Estimated by a model fitted to DFT

| Crystal | Functional | Ideal work of separation [J m-2] |
|---|---|---|
| TaRu (101) [P4/mmm]/Cr₃C (010) [Pnma] | surrogate r2SCAN+rVV10 | 5.5 |